Estimates for ideal, clean interfaces

Task: estimate the surrogate r2SCAN+rVV10 result for FePt(001) on top of BeTe(111)A (remark: this method failed a lab check: work of separation).
Answer: work of separation 2.2 J m-2

Q: What does surrogate r2SCAN+rVV10 give for HoRh(110) on top of YPt2(111)?
A: The work of separation is 3.2 J m-2.

Task: estimate the surrogate r2SCAN+rVV10 result for TaRu(101) on top of YZn(110).
Answer: work of separation 3.3 J m-2

Q: What does surrogate r2SCAN+rVV10 give for Zr3AlN(010) on top of TmOI(001) (remark: this method failed a lab check: work of separation)?
A: The work of separation is 1.1 J m-2.